Surrogate-model predictions

monoclinic HfO2, nearest-neighbor pair of niobium on the hafnium site and a Li_Hf substitution by ML-estimated HSE06 => complex binding energy, Li_Hf(-3) + Nb_Hf(+1) → Li_Hf–Nb_Hf(-2) 1.01 eV
4H-SiC, Al on Si's site next to Zn on C's site by ML-HSE06 (remark: shallow levels aren't counted) => ε(-2/-3) above the valence band maximum 2.83 eV
alpha-Al2O3, Li_Al-V_Al pair by ML-predicted HSE06 => binding energy for all-neutral constituents 1.45 eV
alpha-quartz SiO2, Al atom occupying a Si site next to Te substituting for O by ML-predicted HSE06 (remark: shallow levels aren't counted) => +3/+1 thermodynamic level (from VBM) 1.04 eV